Machine-learning estimates (not calculations):

formula; space group; system; theory; remark; result
Ca2CuGa; P2/c; -; ML-r²SCAN; -; bulk modulus 37.1 GPa
Bi2SeS2; C2/c; -; ML-r2SCAN+rVV10; -; formation enthalpy -0.39 eV per atom
amorphous Mo-Fe-N (22 at.% Fe and 9 at.% N, balance Mo); -; -; ML-r²SCAN; "a learned potential made the glass; the modulus is about 15% above a fully relaxed glass's"; Young's modulus 172 GPa
Eu12Mg3TaO5; P-1; -; ML-r²SCAN; -; Drude plasma frequency 1.13 eV
MgSiS3; Cm, monoclinic; -; ML-r2SCAN+rVV10; -; formation enthalpy -1.07 eV per atom
Li6B4O9; P21/c, monoclinic; -; ML-r²SCAN; -; CBM effective mass 0.71 m0
amorphous InTaZrON (33.2 at.% In, 3.6 at.% Ta, 3.6 at.% Zr, 45.8 at.% O and 13.7 at.% N); -; -; ML-r2SCAN+rVV10; a learned potential made the glass; density ρ 6.97 g/cm³
PbCuSeF; P4/nmm; (112) surface; ML-r2SCAN+rVV10; -; surface energy per unit area 0.54 J/m2
CuHPO3·2H2O; P21/c, monoclinic; -; ML-r2SCAN+rVV10; -; formation enthalpy -1.28 eV per atom
BiCuO2; Immm; -; ML-r2SCANh; -; formation enthalpy -0.90 eV per atom
(1 1 2) KScF4 surface; C2/m, monoclinic; from the bulk band edges; ML-r²SCAN; -; ionization energy 9.06 eV
Sr0.5Ca0.5SnO3/Ba0.5Pb0.5Hf0.25Sn0.75O3 heterojunction, strained to LaSc0.25In0.75O3 (001); -; -; an ML model of a dielectric-dependent hybrid + spin-orbit coupling; this method failed a lab check; CBM of Ba0.5Pb0.5Hf0.25Sn0.75O3 relative to Sr0.5Ca0.5SnO3 0.71 eV
NbCo2SiS4; P3m1, trigonal; -; ML-r2SCAN+rVV10; -; estimated Eg 0.00 eV
MgRu2O6; P-31m, trigonal; point defect V(O); ML-HSE; further charges may be stable; (+1/0) CTL above the VBM 1.50 eV
BiMgTe(VTe4); P21/c, monoclinic; -; ML-r²SCAN; -; electronic contribution to the dielectric constant 15.2
(2 0 1) KBS4O12Cl4 surface; Cc, monoclinic; from the bulk band edges; ML-r²SCAN; -; ionization energy 8.25 eV